Machine-learning estimates, not calculations

rhombohedral LaAlO3 [R-3c], Be on Al's site next to S on O's site; ML-HSE; complex binding energy (isolated defects minus complex) for (Be_Al-S_O)[+3] formed from Be_Al[-1] + S_O[+4]: 2.38 eV
cubic CaF2, (C_F + Mg_Ca) complex; ML-HSE; complex binding energy (isolated defects minus complex) for neutral pair from neutral constituents: 0.75 eV
tungstenite (WS2) [P63/mmc], (Ca_W + H_i) complex; ML-HSE; complex binding energy (isolated defects minus complex) for neutral pair from neutral constituents: 2.13 eV
monoclinic ZrO2 [P21/c], P on O's site next to Sr on Zr's site; surrogate HSE; complex binding energy (isolated defects minus complex) for neutral pair from neutral constituents: 4.08 eV